Machine-learning estimates, not calculations

Crystal	Method	Remark	W_sep [J/m²]
Im-3m Fe(110) on Cmce LaOS(201)	ML-r2SCAN+rVV10	this method failed a lab check: work of separation	1.76
P-6m2 NbN(10-10) on Fm-3m PaAs(100)	ML-r2SCAN+rVV10	-	2.22
Pt2Si (112)/CrB (111) stack	ML-r2SCAN+rVV10	-	3.17
Mo5Si3 (110)/TbZn (100) stack	ML-r2SCAN+rVV10	-	3.53